Estimates, from a fitted model

Each compound, then its ML-estimated highest optical phonon frequency [cm-1]
ZrSeN | 600
Na0.25Ag0.75F | 330
Cs3VC4O16 | 1600
CeAs2 | 220
MnPY0.24Se2.76 | 450
SrMg(GeO3)2 | 890
Pr1.21Er0.79Ta2O6.94 | 800
Mn0.76Pr0.3Ti0.7Fe0.24O3 (Pnma) | 740
Gd3CoI11 | 190
Mg3GeCl4O19 | 1200
Pd2Bi2As4SO17 | 1000
Li0.75Mn0.125Ta0.95Nb0.05O3 | 900
Sr2Fe0.222Al0.518Ni0.25Te0.9O6 | 790
LiAs3O6 | 890
In3AsP2 | 320
Co4Ta0.1Nb1.9O9 | 800
Rb3Ca3PrZr3Cl24 | 350
K3ErO3 | 500
Cu3H2S (P21/c) | 1600
SmReO3 | 640
YC0.9O0.1Cl | 1400
Rb3Sb2Cl9 | 310
H8IrI6N2 | 2300
Al0.61Fe0.39O2H | 2100